| Formula | Space group | Case | Theory | Em [eV] |
|---|---|---|---|---|
| KAlP4O12 | No. 12 | oxygen vacancy migration, ion charge: -2, path: the easiest | ML-r2SCAN on a learned potential's paths | 0.91 |
| KCuMgS2 | No. 13 | sulfur diffusing interstitially, path: the easiest | ML-r2SCAN+rVV10 on a learned potential's paths | 0.71 |
| Ca5MgV3P3O21 | No. 42 | oxygen diffusing interstitially, path: the easiest | ML-HSE06 on a learned potential's paths | 0.85 |
| CaAl4O7 | No. 63 | oxygen diffusing interstitially, ion charge: -2, path: the easiest | ML-HSE06 on a learned potential's paths | 1.15 |
| SrN2 | I4/mmm | Sr migration by the vacancy mechanism, charge: 2, path: the easiest | ML-HSE06 on a learned potential's paths | 1.10 |
| Rb2Sc2(SeO3)3F2 | Cm | Rb migration by the vacancy mechanism, charge: 1, path: the easiest | ML-HSE06 on a learned potential's paths | 0.63 |
| Ga2CS | No. 122 | sulfur diffusing interstitially, path: the easiest | ML-HSE06 on a learned potential's paths | 0.72 |
| Ti3Ta5C4 | No. 26 | carbon vacancy migration, path: the easiest | ML-r2SCAN on a learned potential's paths | 3.73 |